Estimates from a network trained on simulations for materials that may not exist

We ran ML-r²SCAN on Ba₅Zn₂Sb (I4/mcm) and found that its elastic constant (C13) is 15 GPa. We ran ML-r²SCAN on Zr₂RhZn₂ (C2/m) and found that its reflectance (650 nm) is 57.7 %. When C₁₁H₁₈N₆ (P1̄) (calculated at 300 K) is calculated with ML-r²SCAN, the tunnelling percent of conductivity is 21.2. We ran ML-r2SCAN+rVV10 shifted to the HSE06 gap on YAgS2 (P63/mmc) and found that its Abbe number is 13.4. We ran ML-r²SCAN on YCu₂As₂ (I4/mmm) and found that its longitudinal sound speed is 4.27 km/s. When LaMoSbO6 (P-3m1) is calculated with ML-HSE06, the reflectance below the gap is 0.120. When CsCoZrF₇ (Cmcm) is calculated with ML-r2SCAN+U, the distance to the next conduction band of its spin is 0.01 eV. When Rb₄CdAs₅Se₁₅Cl (P4) is calculated with ML-r²SCAN, the Young's modulus is 16.8 GPa.